Estimated by a model fitted to DFT

At the ML-r2SCAN level, Sn_Ta with a neighbouring V_Ta in TaC (rock-salt) shows a rate-limiting migration barrier of 4.81 eV.
According to ML-predicted r2SCAN, Si migration by the interstitial mechanism in CaF2 (space group Fm-3m) (fluorite-type, charge 0) has a migration barrier of 0.78 eV.